ScNb4Si3 (I4/mcm) by ML-DFT (r2SCAN) → free-carrier plasma frequency 2.50 eV